Approximate values: calculated results with some random noise added.

Within approximate HSE, the binding energy of the complex (neutral defects, energy released on pairing) for a chlorine–strontium defect pair (ClO–SrZr) in m-zirconia (remark: the host may rearrange around Sr_Zr(0)) comes to 4.44 eV.
For the binding energy of the complex (neutral defects, energy released on pairing) of an aluminum–tin defect pair (AlGa–SnGa) in β-gallium oxide (C2/m, No. 12), approximate HSE yields 0.1 eV.
Approximate HSE binding energy of the complex (neutral defects, energy released on pairing) for La on Hf's site next to Ta on Hf's site in HfZrO4 (Pc, an ordered alloy): about 4.19 eV.
The approximate HSE functional places the binding energy of the complex (neutral defects, energy released on pairing) for a phosphorus–hydrogen defect pair (P_Ge–H_i) in alpha-quartz germanium dioxide (P3121, No. 152) (remark: the host may rearrange around P_Ge–H_i(0)) at 1.99 eV.
The approximate HSE binding energy of the complex (neutral defects, energy released on pairing) for Se on As's site next to Sn on Ga's site in zinc-blende GaAs (F-43m) is 0.0 eV.
The approximate HSE result for the binding energy of the complex (neutral defects, energy released on pairing) of a vacancy of Al next to a vacancy of N in wurtzite AlN (P63mc) (remark: v_Al can rearrange into a lower defect) is 5.3 eV.
Applied to a fluorine–silicon defect pair (FO–SiGe) in rutile germanium dioxide, approximate HSE gives the binding energy of the complex (neutral defects, energy released on pairing) as about -0.4 eV.
Property: binding energy of the complex (neutral defects, energy released on pairing); system: Mg on Ti's site next to Sc on Ti's site in tetragonal SrTiO3 (I4/mcm) (remark: sensitive to the host's soft mode; the perfect host can distort, which the reference lacks; Mg_Ti–Sc_Ti(0) has rearranged away from the named sites; the host may rearrange around Mg_Ti–Sc_Ti(0); the host may rearrange around Mg_Ti(0)); approximate HSE value: about -0.37 eV.
The entry for a hafnium–nitrogen defect pair (HfAl–NO) in rhombohedral lanthanum aluminate (R-3c, No. 167) records the approximate HSE binding energy of the complex (neutral defects, energy released on pairing) as 3.79 eV.
